{"compound": "AsTe glass (atomic ratio As:Te = 43:57)", "method": "ML-r²SCAN+D3", "remark": "a learned potential made the glass", "predicted band gap (tail states excluded) [eV]": 0.98}
{"compound": "Al–Si–La–O glass (25.6 at.% Al, 9.2 at.% Si, 3.4 at.% La and 61.8 at.% O)", "method": "ML-r2SCAN meta-GGA", "remark": "a learned potential made the glass", "predicted E_g (with band tails) [eV]": 4.24}
{"compound": "amorphous Sb86Sc14 oxide", "method": "ML-r2SCAN meta-GGA", "remark": "a learned potential made the glass", "predicted E_g (with band tails) [eV]": 2.52}
{"compound": "Si–Mg–O–N glass (25.5 at.% Si, 13.7 at.% Mg, 52.9 at.% O and 7.9 at.% N)", "method": "ML-r2SCAN meta-GGA", "remark": "a learned potential made the glass", "predicted E_g (with band tails) [eV]": 3.68}
{"compound": "GaGeAsTeS glass (atomic ratio Ga:Ge:As:Te:S = 13:7:23:37:20)", "method": "ML-HSE06 hybrid DFT", "remark": "a learned potential made the glass", "predicted band gap (tail states excluded) [eV]": 1.60}
{"compound": "amorphous Si89Zn11 oxynitride with 6% N", "method": "ML-r2SCAN meta-GGA", "remark": "a learned potential made the glass", "predicted E_g (with band tails) [eV]": 3.95}
{"compound": "amorphous Si27Sb8Te65", "method": "ML-HSE06 hybrid DFT", "remark": "a learned potential made the glass", "predicted band gap (tail states excluded) [eV]": 1.70}
{"compound": "Al–Si–Mg–Sc–O glass (20.7 at.% Al, 11.9 at.% Si, 3.1 at.% Mg, 2.7 at.% Sc and 61.8 at.% O)", "method": "ML-r2SCAN meta-GGA", "remark": "a learned potential made the glass", "predicted E_g (with band tails) [eV]": 4.32}
{"compound": "GaSiSbS glass (atomic ratio Ga:Si:Sb:S = 5:6:41:48)", "method": "ML-HSE06 hybrid DFT", "remark": "a learned potential made the glass", "predicted band gap (tail states excluded) [eV]": 1.89}
{"compound": "amorphous La62Si31Al7 oxide", "method": "ML-HSE06 hybrid DFT", "remark": "a learned potential made the glass", "predicted E_g (with band tails) [eV]": 5.45}
{"compound": "Si–Mg–O–N glass (28.4 at.% Si, 12.7 at.% Mg, 37.7 at.% O and 21.2 at.% N)", "method": "ML-HSE06 hybrid DFT", "remark": "a learned potential made the glass", "predicted E_g (with band tails) [eV]": 4.31}
{"compound": "Si–Ti–Sc–O–N glass (26.1 at.% Si, 6.2 at.% Ti, 4.4 at.% Sc, 47.5 at.% O and 15.8 at.% N)", "method": "ML-r2SCAN meta-GGA", "remark": "a learned potential made the glass", "predicted E_g (with band tails) [eV]": 2.22}
{"compound": "amorphous Sb29Ga16Se55", "method": "ML-r²SCAN+D3", "remark": "a learned potential made the glass", "predicted band gap (tail states excluded) [eV]": 1.52}
{"compound": "Si–Ta–O–N glass (21.9 at.% Si, 13.4 at.% Ta, 39.5 at.% O and 25.2 at.% N)", "method": "ML-HSE06 hybrid DFT", "remark": "a learned potential made the glass", "predicted E_g (with band tails) [eV]": 3.23}
{"compound": "Sr–Si–La–O glass (19.4 at.% Sr, 12.8 at.% Si, 9.1 at.% La and 58.7 at.% O)", "method": "ML-r2SCAN meta-GGA", "remark": "a learned potential made the glass", "predicted E_g (with band tails) [eV]": 3.99}
{"compound": "GeAsTeSe glass (atomic ratio Ge:As:Te:Se = 31:24:38:7)", "method": "ML-r²SCAN+D3", "remark": "a learned potential made the glass", "predicted band gap (tail states excluded) [eV]": 1.05}
{"compound": "Si–Al–La–Mg–O glass (24.2 at.% Si, 5.7 at.% Al, 3.9 at.% La, 1.8 at.% Mg and 64.5 at.% O)", "method": "ML-r2SCAN meta-GGA", "remark": "a learned potential made the glass", "predicted E_g (with band tails) [eV]": 4.38}
{"compound": "amorphous La56Sr34Si6Mg4 oxide", "method": "ML-r2SCAN meta-GGA", "remark": "a learned potential made the glass", "predicted E_g (with band tails) [eV]": 3.53}
{"compound": "Mg–Al–O glass (25.7 at.% Mg, 19.4 at.% Al and 54.9 at.% O)", "method": "ML-HSE06 hybrid DFT", "remark": "a learned potential made the glass", "predicted E_g (with band tails) [eV]": 4.63}
{"compound": "GaSbSe glass (atomic ratio Ga:Sb:Se = 39:28:33)", "method": "ML-HSE06 hybrid DFT", "remark": "a learned potential made the glass", "predicted band gap (tail states excluded) [eV]": 1.75}
{"compound": "Mg–Si–O–N glass (24.7 at.% Mg, 17.9 at.% Si, 51.1 at.% O and 6.3 at.% N)", "method": "ML-r2SCAN meta-GGA", "remark": "a learned potential made the glass", "predicted E_g (with band tails) [eV]": 3.51}
{"compound": "Al–Y–Ti–O glass (20.9 at.% Al, 15.8 at.% Y, 2.8 at.% Ti and 60.6 at.% O)", "method": "ML-HSE06 hybrid DFT", "remark": "a learned potential made the glass", "predicted E_g (with band tails) [eV]": 4.75}
{"compound": "La–Si–Sc–O glass (20.4 at.% La, 14.1 at.% Si, 2.6 at.% Sc and 62.8 at.% O)", "method": "ML-r2SCAN meta-GGA", "remark": "a learned potential made the glass", "predicted E_g (with band tails) [eV]": 4.44}
{"compound": "Al–Y–Si–Sc–O glass (24.1 at.% Al, 5.8 at.% Y, 5.4 at.% Si, 3.5 at.% Sc and 61.1 at.% O)", "method": "ML-HSE06 hybrid DFT", "remark": "a learned potential made the glass", "predicted E_g (with band tails) [eV]": 5.45}